Estimated by a model fitted to DFT

body-centered cubic Nb (110) covered by hexagonal Ta2GaC (0001) by ML-predicted r2SCAN+rVV10 => work of interfacial separation 5.4 J/m²
R-3m PtTe(0001) on P63/mcm Sc5Ge3(0001) by ML-predicted r2SCAN+rVV10 => work of interfacial separation 1.83 J/m²
hexagonal BaAg5 (11-21) covered by A15 Nb3Au (100) by ML-predicted r2SCAN+rVV10 => work of interfacial separation 2.73 J/m²
I41md NbAs(001) on Amm2 SrNb6O16(010) by ML-predicted r2SCAN+rVV10 (remark: this method failed a lab check: work of separation) => work of interfacial separation 2.91 J/m²